A fitted model's guesses for materials that may not exist

Calculations on K₄Al₃Te₃O₁₂Cl (P-43n) with ML-DFT (r2SCAN) yield an ε(0) of 7.